# Output of a DFT surrogate for possibly hypothetical materials (not simulated directly)

We ran ML-r²SCAN with HSE06 band edges on a Sc vacancy in Sr3ScInSb4 (C2/m, #12) (remark: further charges may be stable) and found that its (0/-1) acceptor level above the valence band is 0.14 eV.
When a substitutional Sn impurity at the As site in ordered Ga0.875Al0.125As (F-43m, #216) is calculated with ML-DFT-HSE06 (remark: further charges may be stable), the (0/-1) acceptor level above the valence band is 0.26 eV.
We ran ML-DD-RSH-CAM on a Si interstitial in Ba2SiTe4 (P21/m, #11) (remark: further charges may be stable) and found that its (0/-1) acceptor level above the valence band is 1.49 eV.
We ran ML-r²SCAN with HSE06 band edges on a substitutional Ga impurity at the Si site in Os2Si3 (Pbcn, #60) (remark: further charges may be stable) and found that its (0/-1) acceptor level above the valence band is 0.00 eV.
We ran ML-DFT-HSE06 on P on S's site in BaPd2S4 (P21/m) (remark: further charges may be stable) and found that its (0/-1) acceptor level above the valence band is 1.20 eV.
We ran ML-DD-RSH-CAM on a substitutional Sc impurity at the Lu site in LuTaO4 (P2/c, #13) (remark: further charges may be stable) and found that its (0/-1) acceptor level above the valence band is 6.04 eV.
We ran ML-r²SCAN+rVV10 with HSE06 band edges on C on Te's site in MgGa3Te4 (P-3m1) (remark: further charges may be stable) and found that its (0/-1) acceptor level above the valence band is 0.12 eV.
When a Cu vacancy in BaCu2SnS4 (P3121, #152) is calculated with ML-r²SCAN with HSE06 band edges (remark: further charges may be stable), the (0/-1) acceptor level above the valence band is 0.07 eV.
We ran ML-r²SCAN+rVV10 with HSE06 band edges on Li on Ca's site in CaLiP (P63/mmc) (remark: further charges may be stable) and found that its (0/-1) acceptor level above the valence band is 0.01 eV.
We ran ML-r²SCAN with HSE06 band edges on a substitutional Li impurity at the Zn site in Bi2ZnZrO6 (R3, #146) (remark: further charges may be stable) and found that its (0/-1) acceptor level above the valence band is 0.71 eV.
When an O interstitial in BaAl2Ti2O8 (P21/c, #14) is calculated with ML-DFT-HSE06 (remark: further charges may be stable), the (0/-1) acceptor level above the valence band is 3.14 eV.
When a substitutional Ni impurity at the Zn site in NaMg9AlZn3Te14 (P-43m, #215) is calculated with ML-r²SCAN+rVV10 with HSE06 band edges (remark: further charges may be stable), the (0/-1) acceptor level above the valence band is 1.69 eV.
We ran ML-r²SCAN with HSE06 band edges on a Ca vacancy in CaSe2 (I4/mcm, #140) (remark: further charges may be stable) and found that its (0/-1) acceptor level above the valence band is 0.05 eV.
When a S interstitial in CaAl2S4 (P21/m, #11) is calculated with ML-DFT-HSE06 (remark: further charges may be stable), the (0/-1) acceptor level above the valence band is 2.47 eV.
We ran ML-r²SCAN+rVV10 with HSE06 band edges on a substitutional vanadium impurity at the Sn site in SnS2 (P-3m1, #164) (remark: further charges may be stable) and found that its (0/-1) acceptor level above the valence band is 1.69 eV.
When a Si vacancy in Cu2CdSiTe4 (I-42m, #121) is calculated with ML-r²SCAN with HSE06 band edges (remark: further charges may be stable), the (0/-1) acceptor level above the valence band is 0.56 eV.
We ran ML-DFT-HSE06 on an In-on-Se antisite in HgIn2Se3 (C2/m, #12) (remark: further charges may be stable) and found that its (0/-1) acceptor level above the valence band is 1.29 eV.
When a substitutional N impurity at the O site in BaIn2O4 (P21/c, #14) is calculated with ML-r²SCAN with HSE06 band edges (remark: further charges may be stable), the (0/-1) acceptor level above the valence band is 1.61 eV.
When S on As's site in MgAs4 (P41212) is calculated with ML-DFT-HSE06 (remark: further charges may be stable), the (0/-1) acceptor level above the valence band is 1.31 eV.
When Pd on Zn's site in Cs3ZnH5 (I4/mcm) is calculated with ML-DFT-HSE06 (remark: further charges may be stable), the (0/-1) acceptor level above the valence band is 2.68 eV.
When a S interstitial in Bi2ZrSnS6 (Cmc21, #36) is calculated with ML-DFT-HSE06 (remark: further charges may be stable), the (0/-1) acceptor level above the valence band is 1.06 eV.
When a substitutional N impurity at the O site in BaGd2S2O6 (I4, #79) is calculated with ML-r²SCAN with HSE06 band edges (remark: further charges may be stable), the (0/-1) acceptor level above the valence band is 1.54 eV.
We ran ML-r²SCAN+rVV10 with HSE06 band edges on a substitutional Mg impurity at the Ga site in Ga4GeSb2Te (I-42m, #121) (remark: further charges may be stable) and found that its (0/-1) acceptor level above the valence band is 0.01 eV.
When a substitutional Si impurity at the vanadium site in Zn2VN3 (Cmc21, #36) is calculated with ML-DFT-HSE06 (remark: further charges may be stable), the (0/-1) acceptor level above the valence band is 0.29 eV.
When a substitutional Co impurity at the Sn site in CuAlSnSe4 (I-4, #82) is calculated with ML-r²SCAN+rVV10 with HSE06 band edges (remark: further charges may be stable), the (0/-1) acceptor level above the valence band is 0.56 eV.
We ran ML-r²SCAN+rVV10 with HSE06 band edges on a substitutional Li impurity at the Cd site in CdSe (F-43m, #216) (remark: further charges may be stable) and found that its (0/-1) acceptor level above the valence band is 0.09 eV.
We ran ML-r²SCAN with HSE06 band edges on an As vacancy in AgAsS (Pnma, #62) (remark: further charges may be stable) and found that its (0/-1) acceptor level above the valence band is 0.35 eV.
When a substitutional As impurity at the Ca site in Ca2NI (R-3m, #166) is calculated with ML-r²SCAN with HSE06 band edges (remark: further charges may be stable), the (0/-1) acceptor level above the valence band is 2.22 eV.
We ran ML-DD-RSH-CAM on Se vacancy in Sr4SiTeSe (I212121) (remark: further charges may be stable) and found that its (0/-1) acceptor level above the valence band is 1.74 eV.
We ran ML-r²SCAN+rVV10 with HSE06 band edges on a Si vacancy in Ga2SiS (I-42d, #122) (remark: further charges may be stable) and found that its (0/-1) acceptor level above the valence band is 0.70 eV.
When a substitutional K impurity at the Ba site in Ba3In2P4 (C2/c, #15) is calculated with ML-DD-RSH-CAM (remark: further charges may be stable), the (0/-1) acceptor level above the valence band is 0.01 eV.
When a Te vacancy in ordered Sn0.5Ge0.5Te0.25Se0.75 (Pbcm, #57) is calculated with ML-r²SCAN+rVV10 with HSE06 band edges (remark: further charges may be stable), the (0/-1) acceptor level above the valence band is 0.39 eV.